Properties predicted by machine learning for materials that may not exist (not first-principles results)

We ran ML-r2SCAN+U and HSE06 on ErAlO4 (I4122) and found that its maximum energy harvesting figure of merit is 0.43 GPa.

We ran ML-r²SCAN on Ba₃Sb₄Mo₄ (P-6m2) and found that its daylight transmittance of a 10 nm film is 27.2 %.